ZnBe$_{2}$O$_{3}$ (Imm2) / ML-G0W0 with spin-orbit coupling / predicted bandgap energy 6.37 eV
ordered Rb$_{0.75}$K$_{0.25}$Te (Pbam) / ML-DFT-HSE06 / predicted bandgap energy 1.42 eV
Li3Ca3TaF14 (P-1) / ML-DFT-HSE06 / predicted bandgap energy 7.26 eV
Ra$_{2}$Ca$_{2}$PRu$_{2}$F$_{13}$ (R3m) / ML-DFT-HSE06 / predicted bandgap energy 2.18 eV
Ti$_{4}$SiP$_{6}$PdO$_{26}$ (P1) / ML-DFT-HSE06 / predicted bandgap energy 2.81 eV
Al7P5Se3 (P3m1) / ML-DD-r²SCANH with spin-orbit coupling / predicted bandgap energy 2.42 eV
Ag$_{2}$BiAlS$_{4}$ (Pmn2$_{1}$) / ML-HSE06+D3 / predicted bandgap energy 2.00 eV
RbLi15CaI20 (P1, triclinic) / ML-DFT-HSE06 / predicted bandgap energy 3.45 eV
La$_{3}$TaO$_{7}$ (Pnma) / ML-DD-RSH-CAM with spin-orbit coupling / predicted bandgap energy 6.30 eV
Ca$_{4}$La$_{3}$Y$_{9}$Sb$_{2}$Se$_{14}$ (P4mm) / ML-DFT-HSE06 / predicted bandgap energy 0.00 eV
La$_{12}$Mg$_{2}$Hg$_{5}$Bi$_{2}$Sb$_{6}$As$_{4}$ (P1) / ML-DFT-HSE06 / predicted bandgap energy 0.48 eV
Ba$_{17}$Cd$_{9}$ZnO$_{27}$ (P3m1) / ML-PBE0 / predicted bandgap energy 3.76 eV